Machine-learning estimates, not calculations

crystal & symmetry & case & functional & remark & result \\
\hline
4H-SiC & P63mc & complex of N replacing a Si atom and a Pt atom occupying a Si site & ML-predicted HSE06 & - & energy released by the reaction N_Si(+1) + Pt_Si(0) → N_Si–Pt_Si(+1) 0.66 eV \\
wurtzite GaN & - & As_N-O_i complex & estimated HSE06 & - & charge-conserving binding energy for As_N(0) + O_i(-2) → As_N–O_i(-2) 0.2 eV \\
alpha-Al2O3 & R-3c & extra C atom between lattice sites with a single F atom replacing O as its nearest neighbour & estimated HSE06 & shallow levels aren't counted & -1/-3 level, VBM-referenced 7.44 eV \\
monoclinic HfO2 & P21/c & nearest-neighbour pair of one N atom in an interstitial position and one F atom in an interstitial position & surrogate HSE06 & - & binding energy of the complex formed via F_i(-1) + N_i(+1) → F_i–N_i(0) 1.02 eV \\
h-BN & P63/mmc & extra, interstitial Na atom beside Hf on the B site & estimated HSE06 & shallow levels aren't counted & transition level above valence band (+1/0) 3.16 eV \\
CuAu-I ordered InGaAs2 & - & Te_As-Be_i complex, an ordered alloy & surrogate HSE06 & shallow levels aren't counted & transition level above valence band (+3/+1) 0.4 eV \\
wurtzite AlN & P63mc & interstitial H immediately neighbouring a single N interstitial & ML-estimated HSE06 & - & binding energy at E_F = the conduction band's bottom -0.71 eV \\
β-Ga2O3 & - & Mo on Ga's site next to interstitial C & estimated HSE06 & - & complex binding energy, Mo_Ga(+1) + C_i(+2) → Mo_Ga–C_i(+3) -0.81 eV \\
monoclinic ZrO2 & P21/c & Mg on Zr's site next to Mo on Zr's site & ML-predicted HSE06 & - & binding energy (positive if they attract) (Mg_Zr(-2) + Mo_Zr(+2) → Mg_Zr–Mo_Zr(0)) 1.06 eV \\
α-quartz SiO2 & P3221 & Ga on O's site next to N on O's site & surrogate HSE06 & - & fixed-charge binding energy for Ga_O(+3) + N_O(+1) → Ga_O–N_O(+4) 1.22 eV \\
wurtzite ZnO & - & +3 state of Co(i) & ML-predicted r2SCAN & - & energy barrier for diffusion (excluding formation) 1.29 eV \\
CaF2 & Fm-3m & F interstitial paired with C at a site normally held by F at nearest-neighbour distance & estimated HSE06 & - & binding energy (positive if they attract) (Fermi level at mid-gap) 2.64 eV \\
zinc-blende GaAs & - & complex of O at a site normally held by As and interstitial Cu at nearest-neighbour separation & surrogate HSE06 & - & binding energy when E_F lies at mid-gap 0.47 eV \\